Properties predicted by machine learning for real and hypothetical materials.

Q: What does ML-GW (G0W0 from r²SCAN) give for Cu₂SiO₇Cr in Cm, monoclinic?
A: The estimated lowest direct bandgap is 2.6 eV.

Q: What does ML-r2SCAN meta-GGA give for intermetallic LaNi₄Pd in Cmmm, orthorhombic (remark: probably metallic, and in good metals electrons carry most of the heat)?
A: The theoretical minimum κ_L is 0.9 W/(m·K).